Estimated by a model fitted to DFT

{"formula": "tetragonal CuInS2(101)/tetragonal TeO2(110) interface", "xc": "ML-predicted r2SCAN+rVV10", "ideal work of separation [J/m2]": 0.72}
{"formula": "γ′-Cu3Al(100)/rhombohedral NaNO3(0001) interface", "xc": "ML-predicted r2SCAN+rVV10", "remark": "this method failed a lab check: work of separation", "ideal work of separation [J/m2]": 1.17}
{"formula": "rhombohedral Ni3Se2(10-11)/cubic Xe(110) interface", "xc": "ML-predicted r2SCAN+rVV10", "remark": "this method failed a lab check: work of separation", "ideal work of separation [J/m2]": 0.17}
{"formula": "tetragonal TiAl3(101)/half-Heusler TmNiSb(110) interface", "xc": "ML-predicted r2SCAN+rVV10", "remark": "this method failed a lab check: work of separation", "ideal work of separation [J/m2]": 2.53}
{"formula": "fcc Cu(111)/trigonal HfS2(0001) interface", "xc": "ML-predicted r2SCAN+rVV10", "remark": "this method failed a lab check: work of separation", "ideal work of separation [J/m2]": 0.73}
{"formula": "hexagonal Ta2GaC(0001)/antifluorite Li2O(111) interface", "xc": "ML-predicted r2SCAN+rVV10", "remark": "this method failed a lab check: work of separation", "ideal work of separation [J/m2]": 2.07}
{"formula": "L10 NbIr(100)/rhombohedral Bi2GeTe4(0001) interface", "xc": "ML-predicted r2SCAN+rVV10", "remark": "this method failed a lab check: work of separation", "ideal work of separation [J/m2]": 2.04}
{"formula": "hexagonal Ti2AlC(0001)/cubic NdSe(100) interface", "xc": "ML-predicted r2SCAN+rVV10", "ideal work of separation [J/m2]": 2.17}
{"formula": "ferroelectric orthorhombic HfO2(100)/β-PbF2(111) interface", "xc": "ML-predicted r2SCAN+rVV10", "ideal work of separation [J/m2]": 1.18}
{"formula": "tetragonal Nb4O5(100)/cubic ZrRu(100) interface", "xc": "ML-predicted r2SCAN+rVV10", "ideal work of separation [J/m2]": 4.37}
{"formula": "C2/m TaAs2(20-1) on Cmmm CdUO4(010)", "xc": "ML-predicted r2SCAN+rVV10", "remark": "this method failed a lab check: work of separation", "ideal work of separation [J/m2]": 1.24}
{"formula": "half-Heusler TaRuSb(110)/cubic C(110) interface", "xc": "ML-predicted r2SCAN+rVV10", "ideal work of separation [J/m2]": 4.23}
{"formula": "orthorhombic PtGe(011)/L10 NbIr(101) interface", "xc": "ML-predicted r2SCAN+rVV10", "ideal work of separation [J/m2]": 2.93}
{"formula": "Fm-3m TaC(100) on R-3m RbYS2(10-11)", "xc": "ML-predicted r2SCAN+rVV10", "remark": "this method failed a lab check: work of separation", "ideal work of separation [J/m2]": 0.42}
{"formula": "cubic ScPt3(100)/cubic ZnSe(100) interface", "xc": "ML-predicted r2SCAN+rVV10", "remark": "this method failed a lab check: work of separation", "ideal work of separation [J/m2]": 2.14}
{"formula": "cubic LaRh2(111)/L12 CuAu3(111) interface", "xc": "ML-predicted r2SCAN+rVV10", "ideal work of separation [J/m2]": 2.82}
{"formula": "hexagonal AlB2(0001)/orthorhombic ZrTe5(010) interface", "xc": "ML-predicted r2SCAN+rVV10", "ideal work of separation [J/m2]": 0.58}
{"formula": "trigonal Te(10-10)/triclinic HfZrO4(110) [baddeleyite (110)] interface", "xc": "ML-predicted r2SCAN+rVV10", "ideal work of separation [J/m2]": 0.45}
{"formula": "Al-terminated γ-LiAlO2-structured LiAlO2(101) with a Nb(110) overlayer", "xc": "ML-predicted r2SCAN+rVV10", "remark": "this method failed a lab check: a work of adhesion's change between two substrates", "ideal work of separation [J/m2]": 2.07}
{"formula": "cubic BaMoO3(100)/orthorhombic InGaN2(100) [wurtzite (11-20)] interface", "xc": "ML-predicted r2SCAN+rVV10", "remark": "this method failed a lab check: work of separation", "ideal work of separation [J/m2]": 2.56}
{"formula": "Pnnm CaBr2(010) on I4/mmm Sr4P2O(001)", "xc": "ML-predicted r2SCAN+rVV10", "ideal work of separation [J/m2]": 0.39}
{"formula": "orthorhombic Ni3B(010)/hexagonal Li3P(10-10) interface", "xc": "ML-predicted r2SCAN+rVV10", "remark": "this method failed a lab check: work of separation", "ideal work of separation [J/m2]": 2.08}
{"formula": "rhombohedral YOF(0001)/trigonal BaZnO2(10-10) interface", "xc": "ML-predicted r2SCAN+rVV10", "ideal work of separation [J/m2]": 0.89}
{"formula": "hexagonal Hf2S(10-12)/monoclinic Ba3P14(010) interface", "xc": "ML-predicted r2SCAN+rVV10", "remark": "this method failed a lab check: work of separation", "ideal work of separation [J/m2]": 2.1}